Estimates for ideal, clean interfaces

| compound | method | remark | work of separation W_sep [J/m2] |
|---|---|---|---|
| Pm-3m ruthenium aluminide (111) deposited on Pnma dicobalt silicide (101) | ML-r2SCAN+rVV10 | - | 4.9 |
| tantalum(110) deposited on Ti-terminated pentatitanium trisilicide (10−11) | ML-r2SCAN+rVV10 | this method has passed no lab check, and failed one on pairs that react | 4.1 |
| P-3m1 Co2AlSi2(0001) deposited on P63/m Nb3Se4(11-20) | ML-r2SCAN+rVV10 | - | 0.9 |
| Im-3m molybdenum(110) deposited on Pm-3m ScRh3(110) | ML-r2SCAN+rVV10 | - | 4.9 |
| Pm-3m YZn(100) deposited on Pm-3n Mo3Ge(100) | ML-r2SCAN+rVV10 | - | 3.8 |
| Cmcm FeAl6(001) deposited on Fm-3m sodium bromide (110) | ML-r2SCAN+rVV10 | this method failed a lab check: work of separation | 0.4 |
| Re(0001) on HfSi(111) (FeB structure) | ML-r2SCAN+rVV10 | this method has passed no lab check, and failed one on pairs that react | 3.9 |
| I41/a barium molybdate (101) deposited on P-3m1 magnesium iodide (0001) | ML-r2SCAN+rVV10 | - | 0.2 |